Surrogate-model predictions for materials that may not exist (not first-principles results):

When orthorhombic ScZrCo6 (Pmm2, no. 25) is calculated with ML-DFT (r2SCAN), the average sound speed v_avg is 2.7 km/s.

When SrPd3CuLa (P6/mmm) is calculated with ML-DFT (r2SCAN), the average sound speed v_avg is 2.2 km/s.

When cubic Cu3ZrSe4 (P-43m, no. 215) is calculated with ML-DFT (r2SCAN), the average sound speed v_avg is 1.9 km/s.

We ran ML-r2SCAN+rVV10 on triclinic B9H9BrCuN5 (P-1, no. 2) and found that its average sound speed v_avg is 2.4 km/s.

We ran ML-DFT (r2SCAN) on tetragonal Y2CuAu3 (P4mm, no. 99) and found that its average sound speed v_avg is 2.0 km/s.

We ran ML-DFT (r2SCAN) on SrCu2Ga5 (Immm) and found that its average sound speed v_avg is 2.8 km/s.

When monoclinic Bi2CoMnO6 (C2/c, no. 15) is calculated with ML-r2SCAN+U, the average sound speed v_avg is 3.0 km/s.

When trigonal Mg6Zn6In3Pd6Pt2 (P3m1, no. 156) is calculated with ML-DFT (r2SCAN), the average sound speed v_avg is 2.0 km/s.

When tetragonal Mn2AgP3 (P4/mmm, no. 123) is calculated with ML-DFT (r2SCAN), the average sound speed v_avg is 3.1 km/s.

We ran ML-DFT (r2SCAN) on tetragonal YScAg2Ir (P4/mbm, no. 127) and found that its average sound speed v_avg is 2.2 km/s.

We ran ML-DFT (r2SCAN) on tetragonal PtZnGa (P42/mmc, no. 131) and found that its average sound speed v_avg is 1.6 km/s.

When hexagonal ordered SrTe0.5S0.5 (P-62m, no. 189) is calculated with ML-r2SCAN+rVV10, the average sound speed v_avg is 2.8 km/s.

We ran ML-r2SCAN+rVV10 on triclinic C10H6AgNO2 (P-1, no. 2) and found that its average sound speed v_avg is 2.1 km/s.

When monoclinic Ca3Sc2TaCo6 (C2/m, no. 12) is calculated with ML-DFT (r2SCAN), the average sound speed v_avg is 2.8 km/s.

When tetragonal La2Au3ZnAl4 (P-4m2, no. 115) is calculated with ML-DFT (r2SCAN), the average sound speed v_avg is 2.5 km/s.

When cubic MgSe2 (Pa-3, no. 205) is calculated with ML-DFT (r2SCAN), the average sound speed v_avg is 3.1 km/s.

We ran ML-DFT (r2SCAN) on tetragonal Zr2CuSi8Ni6Pd15 (P4/mmm, no. 123) and found that its average sound speed v_avg is 3.1 km/s.

We ran ML-r2SCAN+rVV10 on NH4Ga(CO3)(OH)2 (Pnma) and found that its average sound speed v_avg is 3.0 km/s.

When rhombohedral Ba3CaBiO6 (R-3, no. 148) is calculated with ML-DFT (r2SCAN), the average sound speed v_avg is 2.8 km/s.

We ran ML-DFT (r2SCAN) on rhombohedral Hf3Pt4 (R-3, no. 148) and found that its average sound speed v_avg is 1.7 km/s.

We ran ML-DFT (r2SCAN) on CrCoRu2 (I4/mmm) and found that its average sound speed v_avg is 3.8 km/s.

When tetragonal CoPt6Cu (P4/mmm, no. 123) is calculated with ML-DFT (r2SCAN), the average sound speed v_avg is 2.5 km/s.

We ran ML-DFT (r2SCAN) on La3Rh2Ge4 (C2/m) and found that its average sound speed v_avg is 2.6 km/s.

When orthorhombic MnGaBr3 (Pnma, no. 62) is calculated with ML-r2SCAN+U+rVV10, the average sound speed v_avg is 1.7 km/s.